Estimated by a model fitted to DFT

ML-estimated r2SCAN+rVV10 gives cubic LaPb3(110) covered by L12 ThRh3(110) a work of separation of 3.18 J/m².